Properties predicted by machine learning for known or invented materials (not first-principles results):

formula	space group	case	functional	remark	result
P4/mmm BaNb7O9(001) on Fm-3m CaF2(111)	-	-	ML-r2SCAN+rVV10	this method failed a lab check	W_sep 0.6 J/m^2
Ta2Ti2Fe4SO15	F-43m, no. 216	-	ML-r²SCAN	-	clamped-ion permittivity ε∞ computed with the r2SCAN functional 6.8
amorphous Si93Zr7 oxynitride with 50% N	-	-	ML-r2SCAN with HSE06's shift	a learned potential made the glass; this method failed a lab check	estimated E_Tauc 3.9 eV
K2MgCl4	Fd-3m, no. 227	-	ML-r²SCAN	-	static relative permittivity 5.0
Nb2Ga2GeB	Amm2	(001) surface	ML-RPBE	-	adsorption energy of atomic hydrogen at the GGA-RPBE level 0.0 eV
CuAu(101)/rock salt-type TaN(110)	-	-	ML-r2SCAN+rVV10	this method failed a lab check	W_sep 3.1 J/m^2
Hf2AlB	Cmc21	-	ML-LDA	-	E_f -0.5 eV atom⁻¹
BiPd4Te7	R3, no. 146	-	ML-r²SCAN	-	modulus of rigidity (G) 21 GPa